# Neural-network predictions for materials that may not exist (not first-principles results)

crystalline Ir3MoC4 in contact with a-SiO2; ML-DFT (r2SCAN) (remark: a learned potential made the glass; this method failed a lab check); Φ_m,eff 4.59 eV
Mo3Zr in contact with a-Al2O3, interfacial oxygen 7 nm⁻²; ML-DFT (r2SCAN) (remark: a learned potential made the glass; this method failed a lab check); Φ_m,eff 4.34 eV
crystalline Mo3Ru in contact with a-Al2O3; ML-DFT (r2SCAN) (remark: a learned potential made the glass; this method failed a lab check); Φ_m,eff 4.35 eV
W3Au on amorphous HfO2 with 2 O/nm² between them; ML-DFT (r2SCAN) (remark: a learned potential made the glass; this method failed a lab check); Φ_m,eff 4.34 eV
Ba3Re in contact with a-HfO2; ML-DFT (r2SCAN) (remark: a learned potential made the glass; this method failed a lab check); Φ_m,eff 3.24 eV
RuSc in contact with a-ZrO2; ML-DFT (r2SCAN) (remark: a learned potential made the glass; this method failed a lab check); Φ_m,eff 3.69 eV
Ir3Rh in contact with a-HfSiO4; ML-DFT (r2SCAN) (remark: a learned potential made the glass; this method failed a lab check); Φ_m,eff 5.07 eV
GaNb on amorphous ZrO2; ML-DFT (r2SCAN) (remark: a learned potential made the glass; this method failed a lab check); Φ_m,eff 4.08 eV
BaMo in contact with a-ZrO2; ML-DFT (r2SCAN) (remark: a learned potential made the glass; this method failed a lab check); Φ_m,eff 3.56 eV
crystalline Mo3WN4 in contact with a-ZrO2; ML-DFT (r2SCAN) (remark: a learned potential made the glass; this method failed a lab check); Φ_m,eff 3.99 eV
Au3Ca in contact with a-SiO2; ML-DFT (r2SCAN) (remark: a learned potential made the glass; this method failed a lab check); Φ_m,eff 3.40 eV
BiOs in contact with a-Al2O3; ML-DFT (r2SCAN) (remark: a learned potential made the glass; this method failed a lab check); Φ_m,eff 4.18 eV
crystalline Mo3WC4 on amorphous HfSiO4; ML-DFT (r2SCAN) (remark: a learned potential made the glass; this method failed a lab check); Φ_m,eff 4.58 eV
crystalline Hf3Al in contact with a-ZrO2; ML-DFT (r2SCAN) (remark: a learned potential made the glass; this method failed a lab check); Φ_m,eff 3.60 eV
Hf3Co in contact with a-HfSiO4; ML-DFT (r2SCAN) (remark: a learned potential made the glass; this method failed a lab check); Φ_m,eff 3.91 eV
Pt3Rh in contact with a-HfO2; ML-DFT (r2SCAN) (remark: a learned potential made the glass; this method failed a lab check); Φ_m,eff 5.06 eV
NbZr in contact with a-Al2O3, interfacial oxygen 4.5 nm⁻²; ML-DFT (r2SCAN) (remark: a learned potential made the glass; this method failed a lab check); Φ_m,eff 3.75 eV
Pd3Be in contact with a-ZrO2; ML-DFT (r2SCAN) (remark: a learned potential made the glass; this method failed a lab check); Φ_m,eff 4.60 eV
crystalline NbOsN2 on amorphous HfO2; ML-DFT (r2SCAN) (remark: a learned potential made the glass; this method failed a lab check); Φ_m,eff 4.47 eV
Ga3Hf in contact with a-ZrO2; ML-DFT (r2SCAN) (remark: a learned potential made the glass; this method failed a lab check); Φ_m,eff 3.92 eV
largely disordered CdBi in contact with a-HfO2, interfacial oxygen 4.5 nm⁻²; ML-DFT (r2SCAN) (remark: a learned potential made the glass; this method failed a lab check); Φ_m,eff 4.83 eV
La3Ni in contact with a-Al2O3; ML-DFT (r2SCAN) (remark: a learned potential made the glass; this method failed a lab check); Φ_m,eff 3.39 eV
crystalline W3Ti in contact with a-ZrO2; ML-DFT (r2SCAN) (remark: a learned potential made the glass; this method failed a lab check); Φ_m,eff 3.85 eV
BaMn on amorphous HfO2; ML-DFT (r2SCAN) (remark: a learned potential made the glass; this method failed a lab check); Φ_m,eff 3.27 eV